Surrogate-model predictions

Crystal & Space group & Case & Theory & Migration barrier [eV] \\
\hline
zinc blende AsB & F-43m, no. 216 & Si_i migration, singly negative & ML-estimated HSE & 1.34 \\
cuprite Cu2O & Pn-3m, no. 224 & B_i migration, triply positive & ML-estimated HSE & 0.84 \\
SeZn & - & Cr_i migration, doubly positive & ML-predicted r²SCAN & 0.75 \\
orthorhombic F3Y & Pnma, no. 62 & Ge_i migration, net charge +4 & ML-estimated HSE & 1.93 \\
garnet Al5O12Y3 & Ia-3d, no. 230 & Cd_i migration, doubly positive & ML-estimated r²SCAN & 0.64 \\
Al2O3 & R-3c & Ni migration by the interstitial mechanism, corundum, charge +3 & ML-HSE & 3.3 \\
GaSb & - & vacancy-mediated lanthanum diffusion on the gallium sublattice, triply positive & ML-estimated r²SCAN & 2.11 \\
tetragonal O3SrTi & I4/mcm, no. 140 & W_i migration, doubly positive & ML-estimated r²SCAN & 1.82 \\
zinc blende SZn & F-43m, no. 216 & Mo_i migration, singly positive & ML-r²SCAN & 0.87 \\
Si & - & vacancy-mediated hafnium diffusion on the silicon sublattice, singly negative & estimated HSE & 2.31 \\
ordered zinc blende As2GaIn & P-4m2, no. 115 & vacancy-mediated iodine diffusion on the arsenic sublattice, singly positive & ML-estimated r²SCAN & 2.7 \\
OZn & - & vacancy-mediated zirconium diffusion on the zinc sublattice, net charge 0 & ML-predicted r²SCAN & 1.46 \\